Estimated by a model fitted to DFT

At the ML-predicted r²SCAN+rVV10 level, orthorhombic zirconium monosilicide (010) grown on rhombohedral indium fluoride (101̄4) (remark: this method failed a lab check: work of separation) shows an interface separation energy of 1.1 J/m2. At the ML-predicted r²SCAN+rVV10 level, R-3 ZnPdF6(01-12) on P3221 SiO2(10-10) shows an interface separation energy of 2.82 J/m2. According to ML-predicted r²SCAN+rVV10, tetragonal BaZrN₂(001) grown on cubic rubidium manganese fluoride (100) has an interface separation energy of 2.08 J/m2. At the ML-predicted r²SCAN+rVV10 level, Pnma Cr3C2(001) on Pm-3m PrMg(100) shows an interface separation energy of 3.44 J/m2.